* monoclinic ZnVO(AsO4) (C2/c, No. 15): ML-r2SCAN+U ΔEf -1.86 eV per atom
* orthorhombic Sc2In4Sn2Au (Cmmm, No. 65): ML-r2SCAN compression modulus 70 GPa
* orthorhombic Gd3ScO6 (Cmc2_1, No. 36): ML-HSE06 clamped-ion dielectric permittivity ε(∞) 3.92
* monoclinic Pd5B2(100) contact on orthorhombic Ag2O3(010): ML-r2SCAN+rVV10 with HSE06 band edges (remark: this method failed a lab check) n-type Schottky barrier height 0.32 eV
* orthorhombic AgHgGaS3 (C222_1, No. 20), (100) surface plane: ML-r2SCAN γ_surf 0.33 J m-2
* cubic In2GeF6 (Fm-3m, No. 225), (111) surface plane: ML-r2SCAN+rVV10 ionization energy 6.66 eV
* hexagonal Zr3Ti2Si3 (P6_3/mcm, No. 193), (0001) surface plane: ML-r2SCAN+rVV10 work function φ 3.41 eV
* triclinic TlIn3Ga8P12 (P-1, No. 2), neutral V_In, In-rich chemical potentials: ML-r2SCAN+rVV10 formation energy E_f 4.15 eV
* WTi (I41/amd): ML-PBEsol + spin-orbit coupling room-temperature resistivity 34.4 μΩ-cm
* tetragonal LaRu2Cu2B (P4/mmm, No. 123): ML-r2SCAN room-temperature resistivity 28.1 μΩ-cm
* ErRh3B2 (P6/mmm), Rh and Er on each other's sites, charge: 0: ML-r2SCAN defect formation energy E_form of a closely spaced antisite pair 3.78 eV
* Pd2Au5In (Pbam): ML-r2SCAN free-carrier plasma frequency 5.31 eV